- Ge$_{1-x}$Sn$_{x}$ (x = 0.0625)/In$_{0.5625}$Ga$_{0.4375}$As$_{0.875}$Sb$_{0.125}$ interface, (001) orientation, at the in-plane lattice constant of Si$_{0.75}$Ge$_{0.25}$: ML-HSE06 with spin–orbit coupling (remark: this method failed a lab check) electron barrier from the first layer into the second -0.3 eV
- Al$_{0.1875}$Ga$_{0.8125}$As$_{0.25}$Sb$_{0.75}$/In$_{0.0625}$Al$_{0.9375}$As$_{0.5625}$Sb$_{0.4375}$ interface, (110) orientation, at the in-plane lattice constant of GaAs: ML-HSE06 with spin–orbit coupling (remark: this method failed a lab check) electron barrier from the first layer into the second -0.1 eV
- Sr$_{2}$In$_{2}$O$_{5}$(100) on top of Rb$_{2}$TeCl$_{6}$(100): ML-r²SCAN+rVV10 with HSE06 band edges valence offset (film less substrate) 1.4 eV
- VIn$_{2}$Pt (P4/mmm, No. 123): ML-DFT-r2SCAN bulk modulus 114 GPa
- Y2TiGe2 (P4/mbm), (310) surface: an ML model of the study of adsorption in HSE06+D4 (starting from r²SCAN's structures) adsorption energy of H by HSE06+D4 -1.3 eV
- ordered SnTe$_{0.25}$S$_{0.75}$ (Pm-3m, No. 221): ML-r²SCAN+rVV10 formation energy -0.3 eV per atom
- Mg$_{3}$TaIr$_{4}$ (321) surface (Im-3m, No. 229): ML-DFT-r2SCAN work function 4.2 eV
- amorphous silicon lanthanum titanium oxide (La/(Si+La+Ti) = 0.38, Ti/(Si+La+Ti) = 0.12): ML-DFT-HSE06 (remark: a learned potential made the glass) predicted gap with tail states 4.9 eV
- Mg5CoNi6 (Immm): ML-DFT-r2SCAN plasma frequency 4.4 eV
- amorphous Sn83Zn17 oxide: ML-r²SCAN+rVV10 (remark: a learned potential made the glass) formation energy -1.7 eV/atom
- BaCdSn7P14 (P-1), at 300 K: ML-DFT-r2SCAN isotopically pure lattice thermal conductivity 2.0 W/(m K)
- Sr$_{2}$Ir$_{2}$Zn (Immm, No. 71): ML-DFT-r2SCAN formation energy -0.3 eV per atom